Neural-network predictions for possibly hypothetical materials (not simulated directly)

ML-r2SCAN+rVV10 with HSE06 band edges gives rhombohedral InGaZnO4 (11-20) with a tetragonal Zn3P2 (100) overlayer a valence band offset ΔEv (positive if lower in InGaZnO4) of 2.60 eV. ML-r2SCAN+rVV10 with HSE06 band edges predicts that Fm-3m SrF2(111) on P3121 GeO2(10-11) has a valence band offset ΔEv (positive if lower in GeO2) of -0.63 eV. ML-r2SCAN+rVV10 with HSE06 band edges gives tetragonal AlGaAs2 (100) [zincblende (110)] with an orthorhombic Zn2SnO4 (001) [spinel (100)] overlayer a valence band offset ΔEv (positive if lower in AlGaAs2) of -2.27 eV. ML-r2SCAN+rVV10 with HSE06 band edges predicts that hexagonal ZnO (10-10) with a cubic Xe (110) overlayer has a valence band offset ΔEv (positive if lower in ZnO) of -1.50 eV. ML-r2SCAN+rVV10 with HSE06 band edges predicts that tetragonal AgAlS2 (101) with a rhombohedral InSe (0001) overlayer has a valence band offset ΔEv (positive if lower in AgAlS2) of 0.56 eV. ML-r2SCAN+rVV10 with HSE06 band edges predicts that P63/m Ba4Ta2O9(0001) on Pm-3m Na3OCl(100) has a valence band offset ΔEv (positive if lower in Na3OCl) of -0.62 eV. ML-r2SCAN+rVV10 with HSE06 band edges predicts that C2/m BiSe2(100) on Pbca HfO2(010) has a valence band offset ΔEv (positive if lower in HfO2) of 3.06 eV. ML-r2SCAN+rVV10 with HSE06 band edges predicts that rhombohedral CaCN2 (01-12) with a rhombohedral GeTe (11-20) overlayer has a valence band offset ΔEv (positive if lower in CaCN2) of 1.90 eV.